Properties predicted by machine learning for possibly hypothetical materials (not simulated directly).

In2RuO6 (P-31m, no. 162) by ML-r²SCAN → DOS spin polarization at EF 100 %
AuGaSiF6 (P-1, no. 2) by ML-r²SCAN → volume 14.4 Å³/atom
Mg4Ir2AlSi (P-6m2, no. 187) by ML-r²SCAN → figure of merit ρ0λ 13.1 ×10⁻¹⁶ Ω m²
ErRuSn (P-62m, no. 189) by ML-r²SCAN → interband imaginary permittivity ε″ at 5 eV 9.2
Ca4Ir3Cu (Pmm2) by ML-r²SCAN → smallest intraband plasma frequency 1.42 eV
PdIn2Zn3 (P3, no. 143) by ML-r²SCAN → interband imaginary permittivity ε″ at 1 eV 66
Ca3GeO5 (P4/nmm, no. 129) by ML-r²SCAN → Young's modulus 132 GPa
C2H7PO2 (C2/c, no. 15) by ML-r2SCAN with spin–orbit coupling → spin-splitting energy ΔE (CB) 0.0 meV
LaScRhAs2 (I4mm, no. 107) by ML-r²SCAN → N(EF) 0.414 per eV per atom
Ti3Be8VCu5 (I4/mmm, no. 139) by ML-r²SCAN → min(E_non-FM) − EFM -9 meV per magnetic atom
AlGaOsO5 (P-42_1m, no. 113) by ML-SCAN → net spin moment 0.000 μB/atom
Si2O2F3 (C2/c, no. 15) by ML-r²SCAN → F_vib including zero-point energy at 298 K 61 meV/atom